# A fitted model's guesses for known or invented materials (not simulated directly)

Calculations on the Hg0.0625Mg0.9375Se–InAs0.625P0.375 heterointerface on InAs0.75P0.25(001) with ML-HSE06 with spin–orbit coupling (remark: this method failed a lab check) yield a barrier height for electrons going from Hg0.0625Mg0.9375Se to InAs0.625P0.375 of -0.9 eV.

With ML-HSE06 with spin–orbit coupling, we obtain for the In0.25Ga0.75P–Si0.125Ge0.875 heterointerface on In0.5Al0.5P(001) (remark: this method failed a lab check) a barrier height for electrons going from In0.25Ga0.75P to Si0.125Ge0.875 of -0.2 eV.